trigonal PbCoIO6 in #149 / ML-r²SCAN / estimated least direct gap with spin-orbit coupling 1.80 eV
Mg3Al3Zn2Ga2 in Cmcm / ML-r²SCAN / plasmonic quality −ε1/ε2 at 633 nm 0.34
rhombohedral TlB4O6 in #148 / ML-HSE / refractive index 1.70
orthorhombic GeAg2Au2Ga in #26 / ML-r²SCAN / states at Fermi level 0.267 per eV per atom
rhombohedral AgV(CO4)2 in #148 / ML-HSE / reflectance below the gap 0.159
rhombohedral Zn3InRhO6 in #160 / ML-r²SCAN / largest harvesting figure 0.99 GPa
tetragonal tantalum(V) oxybromide (TaOBr3) in #113 / ML-r2SCAN+rVV10 and r2SCAN / electron polaron mass 6.9 m_e
MnVF5 in C2/c / ML-r2SCAN+U shifted to the HSE06 gap / efficiency of an ideal solar cell 0.5 μm thick by direct absorption 0.3 %
hexagonal La5Pb3I in #193 / ML-r²SCAN / resistivity times mean free path along best axis 52.3 ×10⁻¹⁶ Ω m²
trigonal Cs15Na10Sc3In2F45 in #164 / ML-r²SCAN / states at Fermi level 0.458 per eV per atom
Bi5Ag4S10 in C2/m, (20-1) surface / ML-r²SCAN / tensile surface stress averaged over directions 0.17 N/m
hexagonal Mg3Ru2PdSn3 in #189 / ML-r²SCAN / highest plasma frequency 3.82 eV
cubic LaAg5S8 in #216 / ML-r²SCAN / colour CIELAB (L*) 49.5
I-42m V3S(110) grown on Cmc21 HfGeTe4(010) / ML-r2SCAN+rVV10 / interface dipole -0.74 eV
tetragonal MnFe5Al2 in #124 / ML-r²SCAN / states at the Fermi level 0.628 per eV per atom
InAsP (81.25% P)/InGaP (81.25% In) heterostructure on InP(001) / ML-HSE06 with spin–orbit coupling / estimated second layer's gap 1.36 eV